Surrogate-model predictions for materials that may not exist.

According to ML-r²SCAN, Si5SnP9Ru3Pt2 (space group P-42m, #111) has a largest principal plasma frequency of 2.61 eV.
According to ML-r²SCAN, Cu2InSb (space group P6_3/mmc, #194) has a largest principal plasma frequency of 6.75 eV.
At the ML-r²SCAN level, Y3RhSc3 (space group C2/m, #12) shows a largest principal plasma frequency of 2.27 eV.
At the ML-r²SCAN level, Mg4LaNb3N8 (space group P-3, #147) shows a largest principal plasma frequency of 3.46 eV.
At the ML-r²SCAN level, NiRu3Ga4 (space group I4/mmm, #139) shows a largest principal plasma frequency of 5.39 eV.
At the ML-r²SCAN level, Hf2Mn2Zn34Fe3Co5 (space group P3m1, #156) shows a largest principal plasma frequency of 2.87 eV.
According to ML-r²SCAN, CaAu2Ga6 (space group P4/mmm, #123) has a largest principal plasma frequency of 7.85 eV.
At the ML-r²SCAN level, ScCrPd2 (space group P4/mmm) shows a largest principal plasma frequency of 4.14 eV.
According to ML-r²SCAN, SrCaY10Si14 (space group Pnma) has a largest principal plasma frequency of 2.49 eV.
At the ML-r²SCAN level, La2Mg12Ge7 (space group P-3) shows a largest principal plasma frequency of 2.12 eV.
According to ML-r2SCAN+rVV10, Rb3PbBi2 (space group Ibam, #72) has a largest principal plasma frequency of 2.41 eV.
At the ML-r²SCAN level, Y5Cu4Au (space group P4/mmm, #123) shows a largest principal plasma frequency of 5.09 eV.
At the ML-r²SCAN level, WPdSi (space group Pnma, #62) shows a largest principal plasma frequency of 2.92 eV.
According to ML-r²SCAN, VIrCuZn (space group I-4m2, #119) has a largest principal plasma frequency of 3.20 eV.
At the ML-r²SCAN level, Pd5Cu4 (space group I4/mmm, #139) shows a largest principal plasma frequency of 5.54 eV.
According to ML-r²SCAN, Rb6Nb3In2Co3Ir3Pt5 (space group Amm2) has a largest principal plasma frequency of 2.37 eV.
At the ML-r²SCAN level, Y2InAgGe (space group P-3m1, #164) shows a largest principal plasma frequency of 3.30 eV.
According to ML-r²SCAN, ZrCdN (space group I4/mmm, #139) has a largest principal plasma frequency of 5.82 eV.
At the ML-r²SCAN level, Y6BiAs2P3 (space group C2/m, #12) shows a largest principal plasma frequency of 2.10 eV.
At the ML-r²SCAN level, La4ZnIn5Ag3Pt3 (space group P4/nmm, #129) shows a largest principal plasma frequency of 4.28 eV.
According to ML-r²SCAN, SrMgGa4 (space group P-6m2, #187) has a largest principal plasma frequency of 4.44 eV.
At the ML-r²SCAN level, ZrNiGa3 (space group Pnma, #62) shows a largest principal plasma frequency of 4.36 eV.
According to ML-r²SCAN, Ba2InSn2 (space group C2/m, #12) has a largest principal plasma frequency of 1.37 eV.
According to ML-r²SCAN, Ni7Sb3 (space group C2/m, #12) has a largest principal plasma frequency of 4.04 eV.
At the ML-r²SCAN level, ZrNbAl (space group P6_3/mmc, #194) shows a largest principal plasma frequency of 4.33 eV.
At the ML-r²SCAN level, Sr2Pt2Sn (space group Fdd2) shows a largest principal plasma frequency of 2.36 eV.
At the ML-r²SCAN level, Y2Co3NiP4 (space group P-4m2, #115) shows a largest principal plasma frequency of 4.28 eV.
At the ML-r²SCAN level, Ti2RuPd (space group P4/mmm, #123) shows a largest principal plasma frequency of 5.02 eV.
At the ML-r²SCAN level, La2YGe3 (space group Cmmm, #65) shows a largest principal plasma frequency of 3.54 eV.
At the ML-r²SCAN level, Ac3Os (space group P6322) shows a largest principal plasma frequency of 2.23 eV.
According to ML-r²SCAN, Hf5VZn2In3 (space group P4/mmm, #123) has a largest principal plasma frequency of 3.32 eV.
At the ML-r²SCAN level, InB (space group R-3m, #166) shows a largest principal plasma frequency of 9.17 eV.